These calculated values have been blurred a little, so none is exact

formula  symmetry  system  functional  remark  result
polar orthorhombic HfO2  -  substitutional Al on the Hf sublattice next to La substituting for Hf  approximate HSE06  the host may rearrange around Al_Hf–La_Hf(0)  complex binding energy for total charge 0 1.49 eV
corundum (Al2O3)  -  Mg_Al-Y_Al pair  approximate HSE06  -  charge-neutral pair binding energy 1.05 eV
beta-Ga2O3  C2/m  Ti at a site normally held by Ga next to one Zn atom in place of a host Ga atom  approximate HSE06  -  complex binding energy for total charge 0 0.6 eV
4H-SiC  -  interstitial C  approximate HSE06  -  position of the 0/-1 level above the VBM 2.65 eV
monoclinic ZrO2  -  complex of H at an interstitial site and La on the Zr sublattice at nearest-neighbour separation  approximate HSE06  the host may rearrange around La_Zr–H_i(+2)  location of ε(+2/+1) above the valence band edge 0.33 eV
zinc-blende GaAs  F-43m  1NN complex of the Mg_Ga substitutional defect with one Cu atom in place of a host Ga atom  approximate HSE06  -  energy of the -2/-3 transition above the valence band top 1.37 eV
wurtzite GaN  -  interstitial H beside a missing N atom  approximate HSE06  the atom fills the vacancy  binding energy (positive if they attract) (Fermi level at mid-gap) 0.59 eV
w-AlN  -  O_N-Sc_Al complex  approximate HSE06  -  binding energy (attraction positive) for O_N(+1) + Sc_Al(0) → O_N–Sc_Al(+1) 0.39 eV